1. TaSeO5 (P1, #1), (010)-oriented surface, from the bulk band edges: ML-HSE06 ionisation energy 9.26 eV